Surrogate-model predictions

When Sc_Hf-Cᵢ in hafnon (HfSiO₄) is calculated with estimated HSE06 (remark: shallow levels aren't counted), the (3+/+) CTL above the VBM is 3.16 eV. When Ag_B-Al_B in BN (F-43m) is calculated with surrogate HSE06 (remark: shallow levels aren't counted), the (-/2-) CTL above the VBM is 2.76 eV. We ran ML-predicted HSE06 on Si_Ge-Clᵢ in α-quartz GeO₂ (remark: shallow levels aren't counted) and found that its acceptor ionization energy (0/-) is 3.61 eV. We ran ML-estimated HSE06 on F_O-Beᵢ in α-Al₂O₃ (R-3c) (remark: shallow levels aren't counted) and found that its (3+/+) CTL above the VBM is 5.24 eV. We ran estimated HSE06 on C_Zr-Ge_Zr in monoclinic ZrO₂ (remark: shallow levels aren't counted) and found that its (4-/6-) CTL above the VBM is 5.14 eV. We ran ML-predicted HSE06 on Ti_Al-Niᵢ in AlN (remark: shallow levels aren't counted) and found that its (3+/2+) CTL above the VBM is 0.4 eV. We ran ML-estimated HSE06 on B_Ti-C_O in anatase TiO₂ (I4₁/amd) (remark: shallow levels aren't counted) and found that its (5+/3+) CTL above the VBM is 2.43 eV. We ran ML-estimated HSE06 on Clᵢ-Siᵢ in 4H-SiC (remark: shallow levels aren't counted) and found that its (3+/+) CTL above the VBM is 1.06 eV. We ran estimated HSE06 on C_As-Nᵢ in GaAs (remark: shallow levels aren't counted) and found that its (-/2-) CTL above the VBM is 1.18 eV. When Na on In's site next to interstitial O in bixbyite In2O3 (Ia-3) is calculated with ML-predicted HSE06 (remark: shallow levels aren't counted), the (+/0) CTL above the VBM is 0.58 eV. When Hf incorporated on the Si sublattice complexed with a vanadium interstitial in β-Si₃N₄ is calculated with ML-estimated HSE06 (remark: shallow levels aren't counted), the acceptor ionization energy (0/-) is 4.2 eV. We ran surrogate HSE06 on Beᵢ-Feᵢ in cubic Y₂O₃ (remark: shallow levels aren't counted) and found that its acceptor ionization energy (0/-) is 5.51 eV.